Machine-learned estimates follow: all values approximate what the named method would give, and none is a calculation or measurement. Some random noise has been added.

As for the vacancy-dopant cluster As2Te2V in Si (remark: all defects neutral), the total binding energy with ML-estimated HSE06 comes out at 9.42 eV.
With exchange and correlation described by ML-estimated HSE06, the neutral binding energy (referenced to the two isolated neutral defects, positive if pairing is favoured) for a vacant Ge site and Ru on the Ge sublattice side by side in SiGe, ordered as zinc blende (the real alloy is random) is 1.7 eV.
The predicted neutral binding energy (referenced to the two isolated neutral defects, positive if pairing is favoured) for Ga at a site normally held by Be as a nearest neighbour of a vacancy on the Be sublattice in wurtzite BeO, using ML-estimated HSE06, is about 6.80 eV.
The table lists the ML-estimated r2SCAN work of separation after relaxation for a layer of Ir(111) on a substrate of β-YF3-type YF3(111) with N at a dose of 6.7e14 cm^-2 sandwiched between them (remark: not checked against measurements) as 0.30 J/m2.
System: Si on the N sublattice and the Mn_Ga substitutional defect in adjacent positions in the GaN lattice (remark: all defects neutral); functional: ML-estimated HSE06; defect-pair binding energy: 1.8 eV.
The relaxed work of separation (impurity left on the energetically preferred surface) that ML-estimated r2SCAN+rVV10 assigns to Ag(111) deposited over 8.7 atoms/nm² of Al on W5Si3-type Mo5Si3(101) (remark: this method has passed no lab check, and failed one on pairs that react) is 2.5 J/m2.
The ML-estimated r2SCAN functional places the impurity-modified work of separation for Cu(111) deposited over H at an areal density of 11.3 nm^-2 on CaO(001) (rock salt structure) (remark: not checked against measurements) at 0.6 J/m2.
The short answer is that the ML-estimated HSE06 binding energy (separated minus paired, all defects neutral) for the first-neighbour pair formed by substitutional N on the O site and an interstitial Mn atom in monoclinic ZrO2 is 3.4 eV.
What does ML-estimated HSE06 give for the pair stabilization energy (energy saved by combining two neutral defects into a neutral complex) of a single Si atom replacing O paired with a single Si atom replacing Ti at nearest-neighbour distance in SrTiO3 (I4/mcm)? 1.3 eV.
